Estimated by a model fitted to DFT

ML-predicted DFT-HSE06 predicts that a defect pair of Ga-site As and N-site S ($\mathrm{As_{Ga}}$–$\mathrm{S_{N}}$) in gallium nitride has a binding energy (positive if they attract) (As_Ga(0) + S_N(+1) → As_Ga–S_N(+1)) of 0.57 eV.

surrogate DFT-HSE06 gives N on O's site next to Si on O's site in bixbyite In2O3 (Ia-3) a binding energy (positive if they attract) (between neutral defects) of 2.29 eV.

ML-predicted DFT-r2SCAN gives $\mathrm{C_{i}}$ migration in scandium oxide (Ia-3, no. 206) (bixbyite, q=0) a migration barrier of 2.22 eV.

surrogate DFT-HSE06 predicts that $\mathrm{H_{i}}$ migration in gallium oxide (C2/m, no. 12) (β-phase, q=-1) has a migration barrier of 0.99 eV.

surrogate DFT-HSE06 predicts that a defect pair of Sr-site Be and interstitial Mn ($\mathrm{Be_{Sr}}$–$\mathrm{Mn_{i}}$) in antiferrodistortive strontium titanate has a binding energy (positive if they attract) (Be_Sr(0) + Mn_i(+3) → Be_Sr–Mn_i(+3)) of 1.21 eV.

surrogate DFT-HSE06 predicts that a defect pair of Se-site Te and interstitial Cu ($\mathrm{Te_{Se}}$–$\mathrm{Cu_{i}}$) in 2H-tungsten diselenide (P6$_{3}$/mmc, no. 194) (remark: shallow levels aren't counted) has a transition level above valence band (+1/0) of 1.35 eV.

ML-DFT-r2SCAN predicts that $\mathrm{Ca_{i}}$ migration in germanium dioxide (P4$_{2}$/mnm, no. 136) (rutile, q=+2) has a migration barrier of 0.4 eV.

ML-estimated DFT-r2SCAN gives diffusion of C-site Cu via C vacancies in carbon (Fd-3m, no. 227) (diamond-cubic, q=0) a migration barrier of 6.57 eV.

estimated DFT-HSE06 gives Nb on Si's site next to Zn on Si's site in diamond cubic Si (Fd-3m) (remark: shallow levels aren't counted) a transition level above valence band (+1/0) of 0.03 eV.

estimated DFT-HSE06 predicts that a defect pair of Hf-site P and Hf-site Sr ($\mathrm{P_{Hf}}$–$\mathrm{Sr_{Hf}}$) in HZO (Pc, no. 7) (an ordered alloy) has a binding energy (positive if they attract) (between neutral defects) of 4.16 eV.

ML-DFT-HSE06 gives As on Zn's site next to Mg on Ga's site in InGaZnO4 (P2/m) (an ordered alloy) (remark: shallow levels aren't counted) a transition level above valence band (+1/0) of 2.13 eV.

surrogate DFT-HSE06 predicts that a defect pair of interstitial Be and interstitial N ($\mathrm{Be_{i}}$–$\mathrm{N_{i}}$) in ceria (CeO$_{2}$) (Fm-3m, no. 225) has a binding energy (positive if they attract) (Be_i(+2) + N_i(+3) → Be_i–N_i(+5)) of -0.26 eV.

surrogate DFT-HSE06 gives a defect pair of Ti-site Mg and O-site Te ($\mathrm{Mg_{Ti}}$–$\mathrm{Te_{O}}$) in rutile titanium dioxide (P4$_{2}$/mnm, no. 136) (remark: shallow levels aren't counted) a transition level above valence band (0/-2) of 1.61 eV.

ML-estimated DFT-HSE06 gives $\mathrm{As_{i}}$ migration in calcium fluoride (Fm-3m, no. 225) (fluorite-type, q=+5) a migration barrier of 2.63 eV.

ML-estimated DFT-HSE06 predicts that a defect pair of Hf-site Lu and interstitial Na ($\mathrm{Lu_{Hf}}$–$\mathrm{Na_{i}}$) in monoclinic hafnium oxide has a binding energy (positive if they attract) (Lu_Hf(0) + Na_i(+1) → Lu_Hf–Na_i(+1)) of 0.13 eV.

ML-predicted DFT-HSE06 gives Mn on C's site next to S on C's site in 3C-SiC (F-43m) a binding energy (positive if they attract) (Mn_C(+1) + S_C(+2) → Mn_C–S_C(+3)) of -0.69 eV.